ML estimates (not simulated directly).

According to ML-r²SCAN, YNbRu2 (P-31m) has an intraband plasma frequency of 3.41 eV.

According to ML-r2SCAN+rVV10, GeLa6Te7Y (F-43m, No. 216) has an intraband plasma frequency of 2.95 eV.

At the ML-r²SCAN level, As4Pd3RhSr2 (P-4m2, No. 115) shows an intraband plasma frequency of 3.90 eV.

At the ML-r²SCAN level, Ag6SnTe2 (I4mm, No. 107) shows an intraband plasma frequency of 2.97 eV.

According to ML-r²SCAN, AlGaPd7Tl7 (Cm, No. 8) has an intraband plasma frequency of 4.14 eV.

At the ML-r²SCAN level, CuOScSi3 (Cm, No. 8) shows an intraband plasma frequency of 2.15 eV.

At the ML-r²SCAN level, O4RhRu (P2/m, No. 10) shows an intraband plasma frequency of 2.12 eV.

According to ML-r²SCAN, In4Mg13Os8Rh6Sc3 (Pm-3, No. 200) has an intraband plasma frequency of 2.69 eV.

At the ML-r²SCAN level, Ca4Pt2RhY4 (P2_1/m, No. 11) shows an intraband plasma frequency of 1.97 eV.

According to ML-r²SCAN, As8Ce3La4Y (R-3m, No. 166) has an intraband plasma frequency of 1.60 eV.

At the ML-r²SCAN level, SrThPt2As2 (P-3m1) shows an intraband plasma frequency of 2.67 eV.

According to ML-r²SCAN, Ca2In3Mn2 (C2/m, No. 12) has an intraband plasma frequency of 2.85 eV.

According to ML-r²SCAN, CuGa2Pd4Y (P1, No. 1) has an intraband plasma frequency of 4.05 eV.

At the ML-r²SCAN level, Ba6CoNi (R-3, No. 148) shows an intraband plasma frequency of 1.66 eV.

According to ML-r²SCAN, Ba2Mg3Sr2 (Cmmm, No. 65) has an intraband plasma frequency of 2.88 eV.

According to ML-r²SCAN, Al4Fe13Hf15MgTi3 (P3, No. 143) has an intraband plasma frequency of 1.79 eV.

At the ML-r²SCAN level, AgBa4Y (C2/c, No. 15) shows an intraband plasma frequency of 1.38 eV.

According to ML-r²SCAN, Ge13Rh16Th3 (P1, No. 1) has an intraband plasma frequency of 2.01 eV.

At the ML-r²SCAN level, O12OsPb4Pt (P4_2/mnm, No. 136) shows an intraband plasma frequency of 1.05 eV.

According to ML-r²SCAN, InNiO3 (Pnma, No. 62) has an intraband plasma frequency of 1.97 eV.

According to ML-r²SCAN, Hf4CuPbW2 (P-6m2) has an intraband plasma frequency of 3.80 eV.

According to ML-r²SCAN, Ni9Pd3Sb2V2 (Fm-3m, No. 225) has an intraband plasma frequency of 2.36 eV.

At the ML-r²SCAN level, Ca4Ni6Si2SrZn2 (R-3m, No. 166) shows an intraband plasma frequency of 3.67 eV.

According to ML-r²SCAN, Ba2Np3Rh6Si4 (R-3m, No. 166) has an intraband plasma frequency of 2.19 eV.